These calculated values have been blurred a little, so none is exact.

The approximate r2SCAN (VASP, unrelaxed, k points: 2) number for the change in n-type Schottky barrier height of substitutional Ga on Ge site 4 of plane 4, with 2 Ge and 2 Si nearest neighbors, in sample 1 of an amorphous Ti0.50(Si,Ge)0.50 contact to Si0.5Ge0.5 is 0.8 eV.
When substitutional B on Si site 1 (1 Ti and 4 Si neighbors) in layer 2 of the a-Ti0.50Si0.50/Si interface (sample 11) is treated with approximate r2SCAN (Ansatz, on VASP's structure), the change in n-type Schottky barrier height is about 0.15 eV.
In the case of substitutional Se on the Si site (site 5, 7 Ti and 1 Ge neighbors) in the amorphous Ti0.50(Si,Ge)0.50 contact film on Si0.5Ge0.5 (sample 21), the change in n-type Schottky barrier height from approximate r2SCAN (VASP, relaxed) is about 0.09 eV.
According to approximate r2SCAN (VASP, relaxed), the change in n-type Schottky barrier height for substitutional Al on Si site 3 (1 Ti and 4 Si neighbors) in layer 2 of the a-Ti0.62Si0.38/Si interface (sample 1) equals about 0.2 eV.
Here the change in n-type Schottky barrier height for S substituting for Si in plane 4 (site 6, 4 Si neighbors) at the a-Ti0.50Si0.50/Si interface, wide sample 8 is given by approximate r2SCAN (VASP, relaxed, force limit: 0.01) as -0.6 eV.
In approximate r2SCAN (VASP, relaxed), the change in n-type Schottky barrier height associated with Ga for Si in plane 2 (site 3, with 4 Si as neighbours) at a contact of amorphous Ti0.50Si0.50 on Si, sample 22 is about 0.3 eV.
The predicted change in n-type Schottky barrier height for substitutional P on Si site 1 (4 Si neighbors) in layer 3 of the a-Ti0.62(Si,Ge)0.38/Si0.5Ge0.5 contact (sample 3), using approximate r2SCAN (VASP, relaxed), is about -0.50 eV.
Note on sample 13 of Si0.5Ge0.5 contacted by amorphous Ti0.50(Si,Ge)0.50 with the Si atom at site 1 of plane 5 (adjacent to 3 Ge and 1 Si) replaced by Sb: change in n-type Schottky barrier height with approximate r2SCAN (VASP, relaxed) is about -0.88 eV.
